Machine-learning estimates, not calculations

TaB₂(10-12) on ScAuSn(100) by estimated r²SCAN+rVV10 (remark: this method failed a lab check: work of separation) -> work of separation W_sep 3.18 J m-2
P-3m1 ThCu2P2(0001) on P213 OsSi(100) by estimated r²SCAN+rVV10 -> work of separation W_sep 2.49 J m-2